Properties predicted by machine learning (not first-principles results)

ML-r²SCAN+rVV10 run on monoclinic Cd (C2/m, no. 12), isolated In impurity finished: heat of solution from its element = 0.2 eV
ML-r²SCAN run on α-Cr, isolated La impurity finished: heat of solution from its element = 4.8 eV
ML-r²SCAN run on cubic Pt (Fm3̄m, no. 225), isolated Ga impurity finished: heat of solution from its element = -1.8 eV
ML-r²SCAN run on Ag (P63/mmc), dilute Sc solute finished: heat of solution from its element = -0.4 eV
ML-r²SCAN run on Ir (Fm-3m), dilute Ti solute finished: heat of solution from its element = -2.9 eV
ML-r²SCAN run on hexagonal Al (P6₃/mmc, no. 194), isolated Fe impurity finished: heat of solution from its element = -0.3 eV
ML-r²SCAN run on beta-W, isolated Cu impurity finished: heat of solution from its element = 1.2 eV
ML-r²SCAN run on cubic Mo (Im3̄m, no. 229), isolated Ga impurity finished: heat of solution from its element = -0.2 eV